hexagonal Ba3SbN (space group P63/mmc) / ML-r²SCAN+rVV10 (remark: without LO-TO splitting) / top zone-centre optical mode: 446 cm^-1
orthorhombic barium imide (BaNH) (space group Pnma) / ML-DFT (r2SCAN) (remark: without LO-TO splitting) / top zone-centre optical mode: 3137 cm^-1
KTlRe2O8 (space group I-4) / ML-DFT (r2SCAN) (remark: without LO-TO splitting) / top zone-centre optical mode: 987 cm^-1
orthorhombic zinc silicon nitride (ZnSiN2) (space group Pna21) / ML-DFT (PBEsol) (remark: without LO-TO splitting) / top zone-centre optical mode: 898 cm^-1